Estimates, from a fitted model

Each compound, then its ML-estimated highest zone-centre phonon frequency [wavenumbers]
SnCrO4 (P213, no. 198): 860
Hf3Ge4Pt3: 250
Cr3NdB4O12: 1300
TiFeH0.485F1.455: 930
GdP3S9: 610
ZrS2Cl12 (R-3, no. 148): 530
ordered WSe1.25S0.75: 410
PbBiFeVO6: 790
Sc3Se4: 270
Lu0.95Y0.05H1.96N0.02: 1300
NbKGe3O9: 990
Sr0.77Cd0.23S: 250
Si0.93Ge0.07 (Fd-3m): 520
AgAs2ClO10S: 1200
NiPbBa3Se6 (R-3c, no. 167): 230
YTa4S8: 420
BSb3S9: 800
Cs2SO2Cl4: 1100
Ti0.994Zr0.006GeO4: 850
CoNbP: 440
Ru4PrSi12: 470
K2TeCl4: 280
In2BeO4: 810
Ti0.01Hf0.99Zr2Se6: 250
Mn3Si2Se6: 520
BaTe4Pd2: 190
FeW3: 290
Ca2Au2Cd: 180
PtTmRb2I9: 190
CoNdS3: 360
PdK2N2: 1100
La3Y2CrB4O15: 1300